## interface of In0.1875Al0.8125As with Si (substrate: In0.3125Al0.25Ga0.4375As(110))
ML-HSE06 + SOC results
remark: this method failed a lab check
conduction band discontinuity ΔE_c (positive if higher in Si): -0.74 eV

## Ga2AlAs3 (I-4m2), As on Al's site
ML-HSE06 hybrid DFT results
remark: further charges may be stable
E(+1/0) - E_VBM: 0.96 eV

## AgCuCa8C (I41/amd)
ML-r2SCAN meta-GGA results
ΔE_f: -0.05 eV/atom

## VZnC (C2/m), neutral C vacancy, C-rich
ML-r2SCAN meta-GGA results
defect formation enthalpy ΔH_f: 1.11 eV